Crystal	Symmetry	Method	Electron Frohlich coupling
CdGa2O4	Fd-3m, No. 227	ML-DFT (r2SCAN)	1.1